Formula	Functional	Estimated energy gap of Al0.75Ga0.25Sb [eV]
Al0.75Ga0.25Sb/In0.25Ga0.75As0.1875Sb0.8125 on GaSb(001)	ML-HSE06+SOC	1.4